All values below are estimates from a machine-learned model of what the named method would give, not calculations or measurements. Some random noise has been added.

The surrogate DFT-HSE06 number for the binding energy E_b (neutral pair from neutral constituents, positive means attraction) of Bi_O-Mnᵢ in zircon-type HfSiO₄ is 3.67 eV.
For a system consisting of the BaGe6/Si(001) heterointerface hosting the Na interstitial (remark: an idealized interface), the surrogate DFT-r2SCAN interface segregation energy (lowest-energy interface site minus semiconductor bulk site) is about -2.3 eV.
The entry for the complex formed by Li at a substitutional site and La at a substitutional site in Si records the surrogate DFT-HSE06 binding energy (energy cost of separating the pair) for neutral defects as 3.12 eV.
For Al on a host lattice site at an interface site in the LaSn3 (relaxed from COD 5910073)/SiGe(110) stack (remark: an idealized interface), the interface segregation energy (referenced to the dopant inside the semiconductor, negative if the best interface site attracts it) at the surrogate DFT-r2SCAN level of theory is -0.8 eV.
Surrogate DFT-HSE06 | Co_Si–Ni_i in zinc-blende SiGe (an ordered alloy) | association energy (neutral pair from neutral constituents, isolated defects minus complex) | about 1.60 eV
As for the F interstitial at the Ge(001) face beneath a layer of Gd3Si5 (remark: an idealized interface), the segregation energy per dopant atom with surrogate DFT-r2SCAN comes out at about -2.71 eV.
Q: What is the surrogate DFT-HSE06 full dissociation energy (cost of separating the cluster into a vacancy and individual dopants, all neutral) for a vacancy whose nearest neighbours include two Mg and two N in silicon? A: about 6.7 eV.
In the surrogate r2SCAN+rVV10 description of the In(101)/orthorhombic perovskite-type YAlO3(100) interface with O at 11.4 atoms per nm² (remark: this method failed a lab check: a work of adhesion's change between two substrates), the work of adhesion (energy per area to part the interface into relaxed surfaces, leaving the impurity where the energy is lower) is 1.68 J/m^2.
The surrogate DFT-r2SCAN value of the best-site segregation energy (interface minus semiconductor interior) for interstitial Mn at the Lu5Si3/Si(001) interface (remark: an idealized interface) is -2.17 eV.
Modelling a cluster of three Sb and one Ge substituted next to a vacancy in Si-I (remark: all defects neutral) with surrogate DFT-HSE06, one finds that the total vacancy-dopant binding energy is 4.7 eV.
Using surrogate DFT-r2SCAN, we find that the segregation energy (final minus initial energy as the dopant leaves the semiconductor interior for the best interface site) for the S-on-Si substitution at the interface of SiGe(001) with an overlayer of Er (remark: an idealized interface) is -5.5 eV.
Evaluating the solute segregation energy (energy with the dopant at its preferred interface site less that with it in the semiconductor) for the Ti interstitial at the LaCu2/Si(111) interface (remark: an idealized interface) with surrogate DFT-r2SCAN gives -0.6 eV.
Applied to interstitial manganese adjacent to interstitial ruthenium in ferroelectric orthorhombic HfO2, surrogate DFT-HSE06 gives the binding energy E_b for neutral defects (positive means attraction) as 0.49 eV.
The value we adopt for the surrogate DFT-HSE06 pair stabilization energy (energy saved by combining two neutral defects into a neutral complex) of an extra Zn atom on the monolayer paired with a single Ti adatom at nearest-neighbour distance in 1L MoSe2 is 2.8 eV.
